Estimated by a model fitted to DFT

{"compound": "Ga(010) in contact with WO₂(100) (tugarinovite structure)", "method": "ML-predicted r2SCAN+rVV10", "remark": "this method has passed no lab check, and failed one on pairs that react", "work of separation W_sep [J/m²]": 1.5}